the InAlP2(001)/NiZn interface was studied in ML-r2SCAN with HSE06 band edges (remark: this method failed a lab check), where its electron barrier height equals 1.06 eV.

Within ML-HSE06, SiNF (Pca21, orthorhombic) is found to have a predicted E_g of 7.11 eV.

Within ML-r2SCAN+rVV10, non-crystalline Nb0.76Si0.16Zn0.04Sn0.04O2.34 (remark: a learned potential made the glass) is found to have an elastic modulus (E) of 65 GPa.

Within ML-r2SCAN, Mn3SbAs2Se3(0001) surface (P-31m, trigonal) is found to have a vacuum work function of 5.09 eV.

Within ML-r2SCAN, non-crystalline Al0.64Si0.36OxNy (N/(N+O) = 0.37) (remark: a learned potential made the glass) is found to have a formation energy per atom (ΔE_f) of -2.29 eV per atom.

Within ML-r2SCAN with HSE06's shift, amorphous Si53Hf47 oxide (remark: a learned potential made the glass; this method failed a lab check) is found to have a predicted optical band gap E_g from the Tauc plot of 6.03 eV.

Within ML-r2SCAN+rVV10 with HSE06 band edges, Cmce KO(110) on P-3m1 SrMg2Bi2(0001) is found to have a VBM of KO relative to SrMg2Bi2 of -2.87 eV.

Within ML-r2SCAN+rVV10, monolayer ZrSe2 on CuZn(110) is found to have a work per unit area to rigidly separate the interface of 0.69 J/m^2.

Within ML-r2SCAN, Tb2Ce2Ir2O9 (R3c, rhombohedral) is found to have a shear elastic modulus of 57 GPa.

non-crystalline Sn0.5Ge0.25In0.25O1.875 was studied in ML-r2SCAN+rVV10 (remark: a learned potential made the glass), where its elastic modulus (E) equals 109 GPa.

ScGa2Sb2As3 (I4/mmm) was studied in ML-r2SCAN+rVV10, quasi-harmonic to first order, where its r2SCAN-calculated average linear thermal expansivity at T = 300 K equals 12.9 ×10⁻⁶ K⁻¹.

Within ML-r2SCAN+rVV10, non-crystalline Ba0.43Ti0.41Zr0.16O1.57 (remark: a learned potential made the glass) is found to have a density ρ of 4.76 g/cm3.

NbNi3B2 (Cmcm) was studied in ML-r2SCAN, where its predicted E_g equals 0.00 eV.

The (100) surface of HfCu3 (Pmmn) was studied in ML-r2SCAN+rVV10, where its vacuum work function equals 4.48 eV.

PdSc on an amorphous HfSiO4 substrate was studied in ML-r2SCAN (remark: a learned potential made the glass), where its unrelaxed W_ad equals 2.31 J/m^2.

A Ge self-interstitial in Y2Ge3N4 (P-3m1, trigonal) was studied in ML-r2SCAN with HSE06 band edges (remark: further charges may be stable), where its E(+1/0) - E_VBM equals 0.88 eV.

Within ML-r2SCAN+rVV10, monolayer MoTe2 on NiSi2(111) is found to have a work per unit area to rigidly separate the interface of 0.44 J/m^2.

Within ML-r2SCAN+rVV10, non-crystalline Sn0.46Ta0.32Ga0.15Hf0.07O2.085 (remark: a learned potential made the glass) is found to have a formation energy per atom (E_form) of -2.36 eV per atom.

Within ML-r2SCAN, Ca6Ga5 (Immm) is found to have an incompressibility of 36.0 GPa.

P6/mmm ThNi2(0001) on C2/c SrSiO3(10-1) was studied in ML-r2SCAN+rVV10 (remark: this method failed a lab check), where its work of separation per unit area equals 0.98 J/m^2.

Within ML-r2SCAN, Fe9Co41Si21C (P21/c, monoclinic) is found to have a formation energy from the elements of -0.34 eV per atom.

W4RhB4 (Amm2, orthorhombic) was studied in ML-r2SCAN, where its shear elastic modulus equals 192 GPa.

A neutral B monovacancy in Nb2GeB2 (Pmmn, orthorhombic) (in the boron-rich limit) was studied in ML-r2SCAN, where its defect formation energy equals 0.96 eV.

Within ML-HSE06, non-crystalline Ga44Sb6Se20Te30 (remark: a learned potential made the glass) is found to have a predicted gap without tail states of 1.93 eV.